Estimated by a model fitted to DFT

Within ML-estimated HSE06, Hᵢ-Ga_Si in low quartz (SiO₂) is found to have a binding energy of the complex (Ga_Si⁻¹ + Hᵢ⁺¹ → (Ga_Si–Hᵢ)⁰, energy cost of separating the pair) of 1.81 eV.
Within surrogate r2SCAN, the silver–vacancy pair moving on the gold sublattice in fcc Au is found to have a migration barrier of 0.78 eV.
Within estimated HSE06, Ni_C-Au_Si in 4H-SiC (remark: shallow levels aren't counted) is found to have a (-2/-3) charge transition level above the VBM of 2.81 eV.
Si_O-Mo_Ge in tetragonal GeO₂ was studied in ML-predicted HSE06, where its binding energy of the complex (Mo_Ge⁰ + Si_O⁻¹ → (Mo_Ge–Si_O)⁻¹, energy cost of separating the pair) equals 1.06 eV.
F on N's site next to interstitial Co in wurtzite GaN (space group P63mc) was studied in ML-HSE06, where its binding energy of the complex (F_N⁺² + Coᵢ⁺¹ → (F_N–Coᵢ)⁺³, energy cost of separating the pair) equals -1.02 eV.
Y_Ca-Cd_Ca in fluorite CaF₂ was studied in ML-predicted HSE06, where its binding energy of the complex (Cd_Ca⁰ + Y_Ca⁺¹ → (Cd_Ca–Y_Ca)⁺¹, energy cost of separating the pair) equals 0.15 eV.
Within ML-HSE06, Nᵢ-Cu_Hf in monoclinic HfO₂ is found to have a binding energy of the complex (Cu_Hf⁻² + Nᵢ⁺¹ → (Cu_Hf–Nᵢ)⁻¹, energy cost of separating the pair) of 2.23 eV.
The titanium–vacancy pair moving on the germanium sublattice in diamond-cubic Ge (q = -1) was studied in ML-predicted HSE06, where its migration barrier equals 1.17 eV.
Feᵢ-Br_N in hexagonal BN was studied in surrogate HSE06 (remark: shallow levels aren't counted), where its (+1/0) charge transition level above the VBM equals 3.45 eV.
Interstitial Fe next to interstitial Ni in diamond cubic Si (space group Fd-3m) was studied in surrogate HSE06 (remark: shallow levels aren't counted), where its donor ionization energy (+1/0) equals 0.4 eV.
S_N-As_N in wurtzite AlN (space group P6₃mc, no. 186) was studied in estimated HSE06 (remark: shallow levels aren't counted), where its (+1/0) charge transition level above the VBM equals 5.19 eV.
N_P-Ga_P in zinc-blende InP (space group F4̄3m, no. 216) was studied in ML-estimated HSE06, where its binding energy of the complex (neutral defects, energy cost of separating the pair) equals 0.38 eV.